Estimates for ideal, clean interfaces

| compound | method | remark | separation work [J/m²] |
|---|---|---|---|
| bcc W(111) on top of trigonal HfSe$_{2}$(0001) | ML-r2SCAN+rVV10 | this method failed a lab check: work of separation | 1.47 |
| hexagonal TaB$_{2}$(10$\bar{1}$1) on top of monoclinic ZnWO$_{4}$(010) | ML-r2SCAN+rVV10 | this method failed a lab check: work of separation | 0.82 |
| P3121 Te(10-10) on Fm-3m Ar(100) | ML-r2SCAN+rVV10 | - | 0.14 |
| pyrochlore Bi$_{2}$Ir$_{2}$O$_{7}$(111) on top of A15 Nb$_{3}$Te(111) | ML-r2SCAN+rVV10 | - | 3.89 |
| bcc Cs(100) on top of tetragonal V$_{8}$N(110) | ML-r2SCAN+rVV10 | - | 0.85 |
| cubic ScS(100) on top of rutile RuO$_{2}$(100) | ML-r2SCAN+rVV10 | - | 3.11 |
| P-3m1 MgBr2(0001) on Pnma SnS(100) | ML-r2SCAN+rVV10 | - | 0.23 |
| Fm-3m ZrN(100) on Fm-3m Ac(100) | ML-r2SCAN+rVV10 | - | 1.44 |
| cubic Ir(110) on top of palmierite-type Sr$_{3}$V$_{2}$O$_{8}$(01$\bar{1}$2) | ML-r2SCAN+rVV10 | this method failed a lab check: work of separation | 1.3 |
| hexagonal LiPd(10$\bar{1}$0) on top of orthorhombic Ca$_{2}$Si(100) | ML-r2SCAN+rVV10 | this method failed a lab check: work of separation | 1.91 |
| Fm-3m Ni(100) on Pnma Sb2Se3(100) | ML-r2SCAN+rVV10 | this method failed a lab check: work of separation | 2.47 |
| orthorhombic IrSi(010) on top of TaN(10$\bar{1}$1) (P$\bar{6}$m2) | ML-r2SCAN+rVV10 | - | 4.21 |
| fcc Cu(100) on top of orthorhombic OsP$_{2}$(010) | ML-r2SCAN+rVV10 | this method failed a lab check: work of separation | 2.86 |
| hexagonal HfB$_{2}$(10$\bar{1}$1) on top of cubic FeRh(110) | ML-r2SCAN+rVV10 | - | 4.59 |
| orthorhombic PtSi(100) on top of tetragonal Ta$_{2}$B(001) | ML-r2SCAN+rVV10 | - | 4.23 |
| orthorhombic Ba$_{2}$ZnBi$_{2}$(110) on top of tetragonal Ba$_{2}$ZnN$_{2}$(110) | ML-r2SCAN+rVV10 | - | 0.63 |
| hexagonal Nb$_{4}$AlC$_{3}$(0001) on top of MoSi2-type TaNi$_{2}$(001) | ML-r2SCAN+rVV10 | - | 4.82 |
| hexagonal Tc(10$\bar{1}$1) on top of ZrSi2-type HfGe$_{2}$(021) | ML-r2SCAN+rVV10 | - | 3.81 |
| cuprite Cu$_{2}$O(111) on top of orthorhombic ScAlN$_{2}$(100) [wurtzite (11-20)] | ML-r2SCAN+rVV10 | - | 1.83 |
| chalcopyrite CuAlTe$_{2}$(001) on top of monoclinic BaBiO$_{3}$(10$\bar{1}$) | ML-r2SCAN+rVV10 | - | 0.96 |
| tetragonal CaMoO$_{4}$(001) on top of cubic SrO(100) | ML-r2SCAN+rVV10 | - | 0.71 |
| δ-NbN(100) on top of cubic Li$_{2}$AgSb(100) | ML-r2SCAN+rVV10 | this method failed a lab check: work of separation | 1.05 |
| CsCl-type PrHg(110) on top of hexagonal Nd(0001) | ML-r2SCAN+rVV10 | - | 1.84 |
| Im-3m Mo(100) on Cmcm SrSn(010) | ML-r2SCAN+rVV10 | - | 1.75 |
| P-6m2 WN(0001) on Pm-3m Sc3InN(110) | ML-r2SCAN+rVV10 | - | 4.52 |
| cubic PtSn$_{2}$(110) on top of CsCl-type TbZn(110) | ML-r2SCAN+rVV10 | - | 2.03 |
| P63/mmc Ti(0001) on Pnma PbCl2(100) | ML-r2SCAN+rVV10 | this method failed a lab check: work of separation | 2.21 |
| R-3c Ti2O3(0001) on Pnma PdSi(101) | ML-r2SCAN+rVV10 | - | 1.96 |
| P63/mmc Zr(0001) on P-3m1 MgAl2C2(10-11) | ML-r2SCAN+rVV10 | this method failed a lab check: work of separation | 2.42 |
| rhombohedral CdCl$_{2}$(0001) on top of hexagonal ZnS(0001)A | ML-r2SCAN+rVV10 | - | 0.16 |
| Im-3m Cr(110) on Fm-3m KH(110) | ML-r2SCAN+rVV10 | this method failed a lab check: work of separation | 1.25 |
| P63/mmc Ti2AlN(0001) on I4/m CsAgO(110) | ML-r2SCAN+rVV10 | this method failed a lab check: work of separation | 3.27 |